formula & functional & remark & hole barrier from the first layer into the second layer [eV] \\
\hline
In$_x$Ga$_{1-x}$As (x = 0.8125)/In$_x$Al$_{1-x}$As (x = 0.8125) heterostructure, coherently strained to (110)-oriented In$_{0.3125}$Al$_{0.25}$Ga$_{0.4375}$As & ML-HSE06 + spin-orbit coupling & this method failed a lab check & 0.10 \\
InAs$_{1-x}$Sb$_x$ (x = 0.0625)/In$_x$Al$_{1-x}$Sb (x = 0.25) heterostructure, coherently strained to (001)-oriented In$_{0.25}$Al$_{0.75}$Sb & ML-HSE06 + spin-orbit coupling & this method failed a lab check & -0.09 \\
GaAs$_{1-x}$P$_x$ (x = 0.375)/In$_{0.75}$Al$_{0.125}$Ga$_{0.125}$As$_{0.0625}$P$_{0.9375}$ heterostructure, coherently strained to (001)-oriented In$_{0.1875}$Al$_{0.8125}$As$_{0.8125}$Sb$_{0.1875}$ & ML-HSE06 + spin-orbit coupling & this method failed a lab check & 0.49 \\
In$_{0.1875}$Ga$_{0.8125}$As$_{0.6875}$Sb$_{0.3125}$/GaAs$_{1-x}$Sb$_x$ (x = 0.625) heterostructure, coherently strained to (001)-oriented InAs$_{0.875}$P$_{0.125}$ & ML-HSE06 + spin-orbit coupling & this method failed a lab check & -0.09 \\
GaAs$_{1-x}$Sb$_x$ (x = 0.1875)/Al$_{0.75}$Ga$_{0.25}$As$_{0.5}$Sb$_{0.5}$ heterostructure, coherently strained to (001)-oriented AlAs$_{0.75}$Sb$_{0.25}$ & ML-HSE06 + spin-orbit coupling & this method failed a lab check & 0.09 \\
CdS$_{1-x}$Se$_x$ (x = 0.875)/ZnSe$_{1-x}$Te$_x$ (x = 0.625) heterostructure, coherently strained to (001)-oriented InP & ML-HSE06 + spin-orbit coupling & this method failed a lab check & -0.62 \\
GaAs$_{1-x}$Sb$_x$ (x = 0.4375)/In$_{0.5}$Al$_{0.5}$As$_{0.0625}$P$_{0.9375}$ heterostructure, coherently strained to (001)-oriented InP & ML-HSE06 + spin-orbit coupling & this method failed a lab check & 0.89 \\
AlAs$_{1-x}$Sb$_x$ (x = 0.625)/In$_{0.125}$Al$_{0.4375}$Ga$_{0.4375}$Sb heterostructure, coherently strained to (001)-oriented AlSb & ML-HSE06 + spin-orbit coupling & this method failed a lab check & -0.34 \\
Al$_{0.0625}$Ga$_{0.9375}$P$_{0.6875}$Sb$_{0.3125}$/ZnSe$_{1-x}$Te$_x$ (x = 0.5) heterostructure, coherently strained to (001)-oriented GaAs & ML-HSE06 + spin-orbit coupling & this method failed a lab check & 0.36 \\
In0.4375Ga0.5625As0.6875P0.3125/Al0.0625Ga0.9375As on Al0.125Ga0.875P(001) & ML-HSE06 + spin-orbit coupling & this method failed a lab check & 0.03 \\
GaAs0.3125P0.6875/In0.1875Al0.75Ga0.0625As on GaAs(001) & ML-HSE06 + spin-orbit coupling & this method failed a lab check & 0.16 \\
Al$_x$Ga$_{1-x}$As (x = 0.25)/In$_{0.5}$Ga$_{0.5}$As$_{0.25}$P$_{0.75}$ heterostructure, coherently strained to (001)-oriented GaAs & ML-HSE06 + spin-orbit coupling & this method failed a lab check & 0.14 \\
In0.125Ga0.875As0.25Sb0.75/In0.5625Al0.4375As0.1875Sb0.8125 on In0.3125Al0.6875Sb(110) & ML-HSE06 + spin-orbit coupling & this method failed a lab check & 0.27 \\
InP/Cd0.1875Mg0.8125S0.4375Se0.5625 on InP(001) & ML-HSE06 + spin-orbit coupling & this method failed a lab check & 1.26 \\
GaAs$_{1-x}$Sb$_x$ (x = 0.5)/GaSb heterostructure, coherently strained to (001)-oriented In$_{0.3125}$Al$_{0.6875}$As$_{0.4375}$Sb$_{0.5625}$ & ML-HSE06 + spin-orbit coupling & this method failed a lab check & -0.15 \\
In0.75Ga0.25As/In0.5Al0.25Ga0.25As on InP(001) & ML-HSE06 + spin-orbit coupling & this method failed a lab check & 0.20 \\
AlAs$_{1-x}$Sb$_x$ (x = 0.4375)/In$_{0.8125}$Al$_{0.1875}$As$_{0.6875}$Sb$_{0.3125}$ heterostructure, coherently strained to (001)-oriented InAs & ML-HSE06 + spin-orbit coupling & this method failed a lab check & -0.22 \\
In$_x$Ga$_{1-x}$P (x = 0.6875)/In$_x$Ga$_{1-x}$P (x = 0.875) heterostructure, coherently strained to (001)-oriented InP & ML-HSE06 + spin-orbit coupling & this method failed a lab check & 0.08 \\
In$_x$Ga$_{1-x}$As (x = 0.3125)/AlP heterostructure, coherently strained to (001)-oriented InAs & ML-HSE06 + spin-orbit coupling & this method failed a lab check & 0.60 \\
Al$_x$Ga$_{1-x}$As (x = 0.375)/In$_{0.25}$Ga$_{0.75}$As$_{0.125}$P$_{0.875}$ heterostructure, coherently strained to (001)-oriented ZnSe & ML-HSE06 + spin-orbit coupling & this method failed a lab check & 0.14 \\
Al0.3125Ga0.6875As/In0.1875Al0.8125As0.25P0.625Sb0.125 on GaAs(001) & ML-HSE06 + spin-orbit coupling & this method failed a lab check & 0.25 \\
InAs$_{1-x}$P$_x$ (x = 0.75)/Al$_{0.75}$Ga$_{0.25}$As$_{0.3125}$Sb$_{0.6875}$ heterostructure, coherently strained to (001)-oriented InP & ML-HSE06 + spin-orbit coupling & this method failed a lab check & -0.58 \\
Mg$_{0.0625}$Cd$_{0.0625}$Zn$_{0.875}$O/Al$_x$Ga$_{1-x}$N (x = 0.8125) heterostructure, coherently strained to (0001)-oriented GaN & ML-HSE06 + spin-orbit coupling & this method failed a lab check & 0.56 \\
In$_x$Ga$_{1-x}$As (x = 0.6875)/GaSb$_{1-x}$P$_x$ (x = 0.3125) heterostructure, coherently strained to (001)-oriented GaAs & ML-HSE06 + spin-orbit coupling & this method failed a lab check & -0.43 \\